These calculated values have been blurred a little, so none is exact.

For a system consisting of Sr incorporated on the Hf sublattice next to Zr incorporated on the Hf sublattice (Sr_Hf–Zr_Hf) in ferroelectric orthorhombic hafnium oxide, the approximate HSE06 transition level below conduction band (0/-2) is 4.89 eV.
The entry for F incorporated on the C sublattice next to P incorporated on the C sublattice (F_C–P_C) in 4H-silicon carbide (remark: at or just beyond a band edge in HSE06) records the approximate HSE06 transition level below conduction band (0/-1) as about -0.17 eV.
Q: What is the approximate HSE06 transition level below conduction band (+1/0) for Hf incorporated on the Si sublattice next to interstitial O (Hf_Si–Oᵢ) in alpha-quartz silica (P3₂21) (remark: Hf_Si–O_i(+1) is lower with its parts further apart)? A: 7.0 eV.
The short answer is that the approximate HSE06 transition level below conduction band (0/-1) for Mg incorporated on the Ge sublattice (Mg_Ge) in α-quartz germanium dioxide (P3₁21) (remark: the host may rearrange around Mg_Ge(0)) is about 3.21 eV.
Within approximate HSE06, the transition level below conduction band (-2/-3) for Sr incorporated on the Hf sublattice next to Ti incorporated on the Hf sublattice (Sr_Hf–Ti_Hf) in m-hafnium oxide comes to about 0.54 eV.
